Machine-learning estimates, not calculations

Within surrogate r²SCAN+rVV10, Pm-3m Ni3Si(110) with an I4/mcm Ta5Si3(110) overlayer is found to have a work of separation of 5.47 J/m².

Within surrogate r²SCAN+rVV10, P63/mmc Ti2InN(10-10) on Cmcm NiB(010) is found to have a work of separation of 2.34 J/m².

Within surrogate r²SCAN+rVV10, the Cd(0001)/Ti-terminated Ti2GaC(0001) (211 MAX structure) interface (remark: this method has passed no lab check, and failed one on pairs that react) is found to have a work of separation of 3.12 J/m².

Fm-3m ZrC(100) with an I4/mcm Mo5Ge3(110) overlayer was studied in surrogate r²SCAN+rVV10, where its work of separation equals 3.22 J/m².

Within surrogate r²SCAN+rVV10, P-3m1 TiSe2(0001) with an Im-3m V(100) overlayer is found to have a work of separation of 2.46 J/m².

Pnnm CrB4(100) on Fm-3m LiF(100) was studied in surrogate r²SCAN+rVV10 (remark: this method failed a lab check: work of separation), where its work of separation equals 1.1 J/m².

P6/mmm YCu5(0001) with a Fm-3m ThGe(100) overlayer was studied in surrogate r²SCAN+rVV10, where its work of separation equals 2.41 J/m².

Fm-3m BaF2(110) with a Fd-3m La2Zr2O7(110) overlayer was studied in surrogate r²SCAN+rVV10, where its work of separation equals 0.64 J/m².

Fd-3m LiGa(110) on Pnma GeS(100) was studied in surrogate r²SCAN+rVV10 (remark: this method failed a lab check: work of separation), where its work of separation equals 0.55 J/m².

F-43m GaAs(100) with a P-6m2 WN(10-10) overlayer was studied in surrogate r²SCAN+rVV10 (remark: this method failed a lab check: work of separation), where its work of separation equals 0.76 J/m².

Within surrogate r²SCAN+rVV10, I-42d AgAlSe2(101) with a P2_1/m ZrTe3(001) overlayer (remark: this method failed a lab check: work of separation) is found to have a work of separation of 0.31 J/m².

the Zn(0001)/Si-terminated La2SiO5(010) (X1 oxyorthosilicate structure) interface was studied in surrogate r²SCAN+rVV10 (remark: this method failed a lab check: a work of adhesion's change between two substrates), where its work of separation equals 0.51 J/m².

Within surrogate r²SCAN+rVV10, Pm-3m CsAu(110) with a F-43m ZnS(110) overlayer is found to have a work of separation of 0.45 J/m².

Within surrogate r²SCAN+rVV10, Pa-3 PtP2(100) with a Pm-3m NbIr3(100) overlayer (remark: this method failed a lab check: work of separation) is found to have a work of separation of 4.53 J/m².

Fd-3m Si(111) with a Pm-3m PrHg(100) overlayer was studied in surrogate r²SCAN+rVV10 (remark: this method failed a lab check: work of separation), where its work of separation equals 2.8 J/m².

C2/m CuAl(10-1) on I4/mcm Hf2Ge(101) was studied in surrogate r²SCAN+rVV10, where its work of separation equals 3.17 J/m².

I4/mcm KN3(112) with a Pm-3m YB6(110) overlayer was studied in surrogate r²SCAN+rVV10 (remark: this method failed a lab check: work of separation), where its work of separation equals 1.06 J/m².

Within surrogate r²SCAN+rVV10, P-3m1 PtTe2(0001) with a P4/mmm CoPt(001) overlayer is found to have a work of separation of 1.89 J/m².

Within surrogate r²SCAN+rVV10, P6_3/mmc WS2(0001) with a C2/c ZnSiO3(100) overlayer is found to have a work of separation of 0.41 J/m².

Within surrogate r²SCAN+rVV10, Pbam PbZrO3(001) with a Fd-3m Ti2C(100) overlayer (remark: this method failed a lab check: work of separation) is found to have a work of separation of 2.87 J/m².

Within surrogate r²SCAN+rVV10, I4/mcm CuAl2(110) on Pnnm OsP2(101) (remark: this method failed a lab check: work of separation) is found to have a work of separation of 2.82 J/m².

Within surrogate r²SCAN+rVV10, P2_1/c Ag2SiS3(001) with a Fm-3m LaTe(100) overlayer (remark: this method failed a lab check: work of separation) is found to have a work of separation of 0.96 J/m².

Rh(111) on CdF2(111) (fluorite structure) was studied in surrogate r²SCAN+rVV10 (remark: this method failed a lab check: a work of adhesion's change between two substrates), where its work of separation equals 0.98 J/m².

Within surrogate r²SCAN+rVV10, R-3m BaTiF6(11-20) with an Im-3m Ta(110) overlayer (remark: this method failed a lab check: work of separation) is found to have a work of separation of 0.86 J/m².